Within ML-r2SCAN+rVV10, BaSn<sub>2</sub>TeS<sub>2</sub>(01-11) [P-3m1, No. 164] is found to have an ionization potential of 4.04 eV.

Within ML-HSE06 on a learned potential's paths, vacancy-mediated Mg self-diffusion in Mg<sub>2</sub>Ge<sub>2</sub>As<sub>3</sub>P [C2, No. 5] (ion charge: 1, path: the easiest) is found to have a migration barrier of 0.71 eV.

Within ML-r2SCAN+rVV10, a rhodium(001) coating on hafnium nitride (110) (remark: this method failed a lab check) is found to have a work of separation of 4.65 J/m².

Within ML-r2SCAN+rVV10, C<sub>12</sub>H<sub>8</sub>F<sub>2</sub>PtN<sub>4</sub>Se<sub>2</sub> [P-1, No. 2] is found to have an electron effective mass of 3.4 m_e.

Within ML-r2SCAN, CaRh2La2 [P4/nmm] is found to have a plasma frequency of 2.60 eV.

Within ML-r2SCAN, Hf6Sc6TeIr4Pd [I4mm] is found to have a formation energy of -0.77 eV/atom.

PbBe<sub>12</sub>Mg<sub>3</sub>Se<sub>16</sub> [I-43m, No. 217] was studied in ML-r2SCAN+rVV10, where its bulk modulus equals 71 GPa.

amorphous B38Ca29Hf17La16 oxide was studied in ML-r2SCAN+rVV10 (remark: a learned potential made the glass), where its formation energy equals -3.27 eV/atom.

C<sub>3</sub>S<sub>2</sub>Cl<sub>4</sub> [P2<sub>1</sub>/c, No. 14] was studied in ML-r2SCAN+rVV10, where its formation energy equals -0.06 eV/atom.

UHf<sub>4</sub>Pd(110) [F-43m, No. 216] was studied in ML-r2SCAN, where its work function equals 3.57 eV.

stenonite (Sr<sub>2</sub>Al(CO<sub>3</sub>)F<sub>5</sub>) was studied in ML-r2SCAN, where its electronic permittivity equals 2.30.

Within ML-r2SCAN+rVV10 with HSE06 band edges, a calcium selenide (100)/indium phosphide (110) stack is found to have a valence offset (film less substrate) of -0.43 eV.

Within ML-HSE06+D3, As2OSeS [P-1] is found to have an electronic permittivity of 6.69.

Ti<sub>22</sub>Fe<sub>9</sub>Sb<sub>9</sub> [I4/mmm, No. 139] was studied in ML-r2SCAN, where its predicted band gap equals 0.00 eV.

C<sub>14</sub>H<sub>16</sub>N<sub>2</sub>O [P-1, No. 2] was studied in ML-HSE06, where its predicted band gap equals 3.83 eV.

Within ML-HSE06, ordered Ga<sub>0.5</sub>Al<sub>0.5</sub>Cl<sub>3</sub>(01-12) [R-3, No. 148] (from the bulk band edges) is found to have an ionization potential of 9.45 eV.